Values estimated by a neural network (not simulated directly)

Within ML-r2SCAN+rVV10, Bi2O3-SiO2 glass (41.8 mol% Bi2O3, balance SiO2) (remark: a learned potential made the glass) is found to have a volumetric mass density of 6.5 g/cm^3.

Within ML-r2SCAN+rVV10, Te59La32S9 glass (remark: a learned potential made the glass) is found to have a volumetric mass density of 5.8 g/cm^3.

glassy Fe68Co15Y10B7 was studied in ML-r2SCAN (remark: a learned potential made the glass), where its volumetric mass density equals 7.1 g/cm^3.

Within ML-r2SCAN+rVV10, amorphous Nb89In11 oxynitride with 35% N (remark: a learned potential made the glass) is found to have a volumetric mass density of 5.1 g/cm^3.

Within ML-r2SCAN, glassy Nb57Co22B21 (remark: a learned potential made the glass) is found to have a volumetric mass density of 8.1 g/cm^3.

Al2O3-B2O3-SiO2-ZrO2 glass (23 mol% B2O3, 23 mol% SiO2 and 13.1 mol% ZrO2, balance Al2O3) was studied in ML-r2SCAN+rVV10 (remark: a learned potential made the glass), where its volumetric mass density equals 2.9 g/cm^3.

Within ML-r2SCAN, Ni82N18 glass (remark: a learned potential made the glass) is found to have a volumetric mass density of 8.2 g/cm^3.

Within ML-r2SCAN+rVV10, GeO2-ZnO-SnO2-Ga2O3 glass (33.9 mol% ZnO, 21.2 mol% SnO2 and 5.8 mol% Ga2O3, balance GeO2) (remark: a learned potential made the glass) is found to have a volumetric mass density of 5.3 g/cm^3.

amorphous Te29Zn25In24Sc22 oxide was studied in ML-r2SCAN+rVV10 (remark: a learned potential made the glass), where its volumetric mass density equals 5.5 g/cm^3.

Within ML-r2SCAN+rVV10, amorphous Al64Zr25Hf11 oxide (remark: a learned potential made the glass) is found to have a volumetric mass density of 4.7 g/cm^3.

amorphous Ni77Al23 oxynitride with 43% N was studied in ML-r2SCAN+rVV10 (remark: a learned potential made the glass), where its volumetric mass density equals 5.0 g/cm^3.

HfO2-BaO-TiO2 glass (35 mol% BaO and 15 mol% TiO2, balance HfO2) was studied in ML-r2SCAN+rVV10 (remark: a learned potential made the glass), where its volumetric mass density equals 6.9 g/cm^3.

amorphous In59Mn41 oxide was studied in ML-r2SCAN+rVV10 (remark: a learned potential made the glass), where its volumetric mass density equals 5.9 g/cm^3.

Te38Y34Se28 glass was studied in ML-r2SCAN+rVV10 (remark: a learned potential made the glass), where its volumetric mass density equals 5.4 g/cm^3.

Te38Ge33S29 glass was studied in ML-r2SCAN+rVV10 (remark: a learned potential made the glass), where its volumetric mass density equals 4.4 g/cm^3.

Lu2O3/In2O3-doped HfO2 glass (7.3 mol% Lu2O3 and 4.5 mol% In2O3) was studied in ML-r2SCAN+rVV10 (remark: a learned potential made the glass), where its volumetric mass density equals 9.3 g/cm^3.